ZrTi2Si (Cmcm, orthorhombic); ML-GGA-PBEsol; room-temperature resistivity: 45.9 uOhm cm
CoSc2 (Fd-3m); ML-PBEsol + spin-orbit coupling; room-temperature resistivity: 125 uOhm cm
TbHf8ScInGaH4 (Amm2, orthorhombic); ML-r²SCAN; room-temperature resistivity: 64 uOhm cm
Mn8SnGeB3 (R-3m, rhombohedral); ML-r²SCAN; room-temperature resistivity: 81 uOhm cm
YZr2 (R3m); ML-r²SCAN; room-temperature resistivity: 84 uOhm cm
LaNiAl (C2/m, monoclinic); ML-r²SCAN; room-temperature resistivity: 64 uOhm cm
Au2Ga (P2_1/m, monoclinic); ML-r²SCAN; room-temperature resistivity: 16.9 uOhm cm
TiNb2C (C2/m); ML-r²SCAN; room-temperature resistivity: 51 uOhm cm
Fe5Si (P-3m1, trigonal); ML-GGA-PBEsol; room-temperature resistivity: 25.0 uOhm cm
Li2PtAs (P-6m2); ML-r²SCAN; room-temperature resistivity: 26.7 uOhm cm
Ti2Fe3Sn2 (R3m, rhombohedral); ML-PBEsol + spin-orbit coupling; room-temperature resistivity: 121 uOhm cm
Ta4AlC3 MAX phase; ML-r²SCAN; room-temperature resistivity: 40.0 uOhm cm